Surrogate-model predictions for possibly hypothetical materials.

At the ML-RPBE level, the (010) InYTe₃ surface [No. 36] shows an E_ads(N) from RPBE of 1.74 eV. At the ML-RPBE level, the (100) Cr₂CdS₄ surface [No. 227] shows an E_ads(C) from RPBE of 4.15 eV. At the ML-RPBE level, the (041) La₄Te₃ surface [No. 65] shows an E_ads(H) from RPBE of -0.71 eV. At the ML-r2SCAN meta-GGA level, the (20-1) surface of WMoPt3 [C2/m] shows a DFT-r2SCAN adsorption energy of atomic carbon of 1.87 eV. At the ML-BEEF-vdW, on RPBE's structures level, the (100) surface of Ni2RhP [Cmcm] shows a BEEF-vdW-computed energy of adsorption for CO of -1.79 eV. At the ML-RPBE level, the (001) Fr₄S₂C₉ surface [No. 12] shows a DFT-RPBE OH adsorption energy of 0.58 eV. According to ML-r2SCAN meta-GGA, the (100) PdRh₂Mg₃ surface [No. 65] has a ΔE_OOH* (r2SCAN) of 2.55 eV. At the ML-RPBE level, the (001) InNiYbGe surface [No. 62] shows an E_ads(H) from RPBE of -0.15 eV.